Rough figures, taken from calculations and perturbed at random

Formula & Space group & System & Method & Remark & Result \\
\hline
YOF & R-3m & interstitial Zn diffusion, rhombohedral, charge +2 & approximate HSE06 & - & migration barrier (within the (0 0 1) plane) 2.68 eV \\
GeO2 & - & interstitial W atom with charge +6, rutile & approximate r2SCAN & r2SCAN's barrier changed by -0.87 eV from the smaller supercell to the larger, so it may not be converged in the cell's size; In r2SCAN a form with the displaced host atom further from the guest, or the host further rearranged, lies up to 0.9 eV below the lowest compact form & hopping barrier for long-range diffusion (along [0 0 1]) 1.92 eV \\